Estimates, from a fitted model

For each compound: ML-estimated energy gap [eV]; ML-estimated formation enthalpy [eV/atom]; ML-estimated highest phonon frequency [THz]; ML-estimated Debye temperature Θ_D [kelvin]
KSbS6 2.23, -0.48, 14, 193
MnCaH3O3 3.92, -1.8, 91, 457
BaGaCoO4 [P6_3] 2.36, -2.2, 24, 351
K3SmS2O9 6.95, -2.4, 34, 352
Zn0.15Mn0.85Ga2Se4 2.52, -0.79, 7.8, 238
Hg0.7Zn0.3Te [F-43m] 0.28, -0.27, 5.2, 154
Cs2Al2SeS3 4.02, -1.6, 16, 167
V2Bi2S6 0.40, -0.70, 11, 252
Li2SnS2.99O0.01 [C2/c] 2.95, -1.1, 13, 293
HoGeTe3 0.83, -0.8, 7.4, 169
Tl2Bi0.97Y0.03P2S7 1.86, -0.42, 17, 174
InS0.2Te0.8 0.57, -0.43, 6.6, 167
Ba2Sb2O7 3.83, -2.4, 23, 439
Li2Be2Ga2SiS8 4.03, -1.1, 18, 395
BaLa2V2N6 1.46, -1.4, 26, 394
Y3Tl2AgS6 2.02, -1.6, 8.9, 230